Estimates for ideal, clean interfaces

Task: estimate the ML-estimated r2SCAN+rVV10 result for TaN(10-10) (P-62m) on top of K2S(110) (Fm-3m) (remark: this method failed a lab check: work of separation).
Answer: interfacial work of separation 1.81 J m-2

Q: What does ML-estimated r2SCAN+rVV10 give for I4/mmm RbAgO(110) on P-421m BaS3(100)?
A: The interfacial work of separation is 0.41 J m-2.

Q: What does ML-estimated r2SCAN+rVV10 give for TaMoN(001) (P4/nmm) on top of PrB6(111) (Pm-3m)?
A: The interfacial work of separation is 1.48 J m-2.

Task: estimate the ML-estimated r2SCAN+rVV10 result for TiAl3(112) (I4/mmm) on top of NbIr(101) (P4/mmm).
Answer: interfacial work of separation 4.33 J m-2

Q: What does ML-estimated r2SCAN+rVV10 give for TbHg(100) (Pm-3m) on top of InP(100) (F-43m) (remark: this method failed a lab check: work of separation)?
A: The interfacial work of separation is 3 J m-2.

Task: estimate the ML-estimated r2SCAN+rVV10 result for Pb(100) (Fm-3m) on top of AlAs(100) (F-43m) (remark: this method failed a lab check: work of separation).
Answer: interfacial work of separation 0.91 J m-2

Q: What does ML-estimated r2SCAN+rVV10 give for Pb(111) (Fm-3m) on top of InSe(0001) (R3m) (remark: this method failed a lab check: work of separation)?
A: The interfacial work of separation is 0.37 J m-2.

Task: estimate the ML-estimated r2SCAN+rVV10 result for Fm-3m Rh2P(110) on Ibam SiS2(100) (remark: this method failed a lab check: work of separation).
Answer: interfacial work of separation 0.43 J m-2

Task: estimate the ML-estimated r2SCAN+rVV10 result for Ta5B6(010) (Cmmm) on top of TiB2(10-11) (P6/mmm).
Answer: interfacial work of separation 4.64 J m-2

Task: estimate the ML-estimated r2SCAN+rVV10 result for the interface between Pt(001) and TiO2-terminated BaTiO3(001) (remark: this method failed a lab check: a work of adhesion's change between two substrates).
Answer: interfacial work of separation 1.49 J m-2

Q: What does ML-estimated r2SCAN+rVV10 give for Pm-3m VIr3(110) on Cmcm CrB(010)?
A: The interfacial work of separation is 5.07 J m-2.

Q: What does ML-estimated r2SCAN+rVV10 give for Cr5B3(001) (I4/mcm) on top of Ni3Si(100) (Pm-3m)?
A: The interfacial work of separation is 6.38 J m-2.

Q: What does ML-estimated r2SCAN+rVV10 give for Bi4Se3(0001) (R-3m) on top of LaSe(100) (Fm-3m)?
A: The interfacial work of separation is 0.94 J m-2.

Task: estimate the ML-estimated r2SCAN+rVV10 result for K3OI(100) (Pm-3m) on top of RbBr(100) (Fm-3m).
Answer: interfacial work of separation 0.33 J m-2

Task: estimate the ML-estimated r2SCAN+rVV10 result for Bi2O2Se(103) (I4/mmm) on top of BaZrO3(110) (Pm-3m).
Answer: interfacial work of separation 1.33 J m-2

Task: estimate the ML-estimated r2SCAN+rVV10 result for ScTe(10-10) (P63/mmc) on top of CaAg(010) (Cmcm).
Answer: interfacial work of separation 0.65 J m-2